* Li7SbO6 in R3, T = 300 K: ML-r²SCAN isotope-pure lattice thermal conductivity (LTC) 4.9 W m-1 K-1
* NbCuAl in Cmcm, (111) slab: ML-r²SCAN surface energy per unit area 2.26 J/m^2
* Ba6Sr3Lu12Hf12Be6N38 in C2/c: ML-r²SCAN compression modulus 158 GPa
* YGe3(010)/MoSe2(0001) junction: ML-r2SCAN+rVV10 (remark: this method failed a lab check) interfacial work of separation 1.09 J/m^2
* glassy SnInSiOx (Sn:In:Si = 49:35:16): ML-r2SCAN+rVV10 (remark: a learned potential made the glass) Young's modulus 109 GPa
* MgGeSbN in I2_12_12_1: ML-HSEsol ε_∞ 10.4
* amorphous Hf63La37 oxynitride with 17% N: ML-r2SCAN+rVV10 (remark: a learned potential made the glass) density (d) 8.22 g/cm3
* LaPt2Ga3 in Cmcm, (130) slab: ML-RPBE RPBE adsorption energy of H -0.18 eV